# Machine-learning estimates for known or invented materials

crystal	space group	system	method	remark	ε(+1/0) − Ev [eV]
WN2	Fd-3m	interstitial H	ML-r2SCAN with HSE06 band edges	further charges may be stable	1.40
GeMo₂O₆	P2₁/c, #14	point defect Re_Mo	ML-DD-RSH-CAM	further charges may be stable	1.21
ordered LiTa₀.₅Nb₀.₅O₃	R3, #146	point defect Mo_Ta	ML-r2SCAN with HSE06 band edges	further charges may be stable	3.80
Zn₂TaN₃ (zinc tantalum nitride)	Cmc2₁, #36	point defect Al_Zn	ML-HSE	further charges may be stable	3.28